Formula  Space group  Functional  ΔEf [eV atom⁻¹]
CrCoPt3  P-1, No. 2  ML-r²SCAN  -0.21